Machine-learning estimates, not calculations

## film of Cu(110) on FeSn(10-10)
estimated r2SCAN+rVV10 results
work of separation per unit area: 2.43 J/m2

## CoAl(110)/orthorhombic perovskite-structured NaTaO3(120)
estimated r2SCAN+rVV10 results
remark: this method failed a lab check: a work of adhesion's change between two substrates
interface separation energy: 0.86 J/m2